These calculated values have been blurred a little, so none is exact

corundum (Al2O3), complex of Y incorporated on the Al sublattice and Y incorporated on the Al sublattice; approximate HSE06 hybrid DFT; binding energy (positive if they attract) (Y_Al(0) + Y_Al(0) → Y_Al–Y_Al(0)) -0.08 eV
β-Ga2O3 in #12, complex of Ti incorporated on the Ga sublattice and Zr incorporated on the Ga sublattice; approximate HSE06 hybrid DFT; transition level above valence band (+2/+1) 3.26 eV
GaAs, complex of Cu incorporated on the Ga sublattice and Si incorporated on the As sublattice; approximate HSE06 hybrid DFT (remark: Cu_Ga–Si_As can rearrange into a lower defect); binding energy (positive if they attract) (Cu_Ga(0) + Si_As(-1) → Cu_Ga–Si_As(-1)) 0.06 eV
zinc-blende AlAs in F-43m, vacancy of Al next to a vacancy of As; approximate HSE06 hybrid DFT (remark: v_Al can rearrange into a lower defect); binding energy (positive if they attract) (v_Al(-3) + v_As(+1) → v_Al–v_As(-2)) 2.3 eV
HfZrO4 in Pc, C on O's site next to F on O's site, an ordered alloy; approximate HSE06 hybrid DFT; binding energy (positive if they attract) (Fermi level at the conduction band's bottom) -0.09 eV
zinc-blende InP in F-43m, Be on In's site next to Cd on In's site; approximate HSE06 hybrid DFT; binding energy (positive if they attract) (Fermi level at the conduction band's bottom) -0.09 eV
ZnO in P63mc, Sn migration by the vacancy mechanism, wurtzite, on Zn's site, paired with a vacancy of Zn, charge 0; approximate HSE06 hybrid DFT; migration barrier (within the (0 0 1) plane) 1.79 eV
2H-MoS2 in P63/mmc, Ta on Mo's site next to a vacancy of S; approximate HSE06 hybrid DFT (remark: at or just beyond a band edge in HSE06); transition level above valence band (0/-1) 0.53 eV
WC-type TaN in #187, Au–vacancy pair moving on the Ta sublattice; approximate r2SCAN meta-GGA; migration barrier (within the (0 0 1) plane) 2.62 eV
bixbyite In2O3 in #206, complex of Hf incorporated on the In sublattice and a missing O atom; approximate HSE06 hybrid DFT; transition level above valence band (+3/+2) 2.62 eV
HfO2 in Pca21, Y on Hf's site next to Y on Hf's site; approximate HSE06 hybrid DFT; binding energy (positive if they attract) (Y_Hf(-1) + Y_Hf(-1) → Y_Hf–Y_Hf(-2)) 0.08 eV
GaP, complex of Mg incorporated on the Ga sublattice and Zn incorporated on the Ga sublattice; approximate HSE06 hybrid DFT; transition level above valence band (-1/-2) 0.24 eV
4H-SiC in P63mc, P on C's site next to a vacancy of C; approximate HSE06 hybrid DFT; transition level below conduction band (+3/+2) 2.58 eV
wurtzite BeO in #186, complex of B incorporated on the Be sublattice and B incorporated on the Be sublattice; approximate HSE06 hybrid DFT; binding energy (positive if they attract) (B_Be(+1) + B_Be(+1) → B_Be–B_Be(+2)) -1.26 eV
CuAu-I ordered InGaAs2 in P-4m2, Te on As's site next to a vacancy of Ga, an ordered alloy; approximate HSE06 hybrid DFT (remark: v_Ga can rearrange into a lower defect); binding energy (positive if they attract) (Fermi level at mid-gap) 0.9 eV
Si, complex of a H interstitial defect and an O interstitial defect; approximate HSE06 hybrid DFT; binding energy (positive if they attract) (H_i(-1) + O_i(0) → H_i–O_i(-1)) 0.77 eV
rutile SnO2 in #136, Al–vacancy pair moving on the Sn sublattice, net charge -5; approximate HSE06 hybrid DFT (remark: The guest and the vacancy have formal charges of one sign, so they may repel, and be kept together only by the definition); migration barrier (in all three dimensions) 1.29 eV
HfSiO4 in I41/amd, Ga migration by the interstitial mechanism, zircon-type, charge +1; approximate HSE06 hybrid DFT; migration barrier (along [0 0 1]) 0.23 eV
GaN, complex of S incorporated on the N sublattice and S incorporated on the N sublattice; approximate HSE06 hybrid DFT; binding energy (positive if they attract) (S_N(+1) + S_N(+1) → S_N–S_N(+2)) -0.14 eV
Ge, complex of a substitutional Ga dopant and a substitutional Ga dopant; approximate HSE06 hybrid DFT (remark: Ga_Ge–Ga_Ge(0) may not be converged); binding energy (positive if they attract) (between neutral defects) -0.14 eV
rutile GeO2 in #136, interstitial As diffusion, triply positive; approximate HSE06 hybrid DFT; migration barrier (along [0 1 0]) 2.03 eV
rhombohedral AlLaO3, complex of Mg incorporated on the Al sublattice and Si incorporated on the Al sublattice; approximate HSE06 hybrid DFT; binding energy (positive if they attract) (Mg_Al(-1) + Si_Al(+1) → Mg_Al–Si_Al(0)) -0.04 eV
h-BN, complex of C incorporated on the N sublattice and O incorporated on the N sublattice; approximate HSE06 hybrid DFT; transition level above valence band (+1/0) 1.22 eV
hexagonal La2O3 in P-3m1, N on O's site next to interstitial H; approximate HSE06 hybrid DFT (remark: the host may rearrange around N_O–H_i(+2)); transition level above valence band (+2/0) 1.54 eV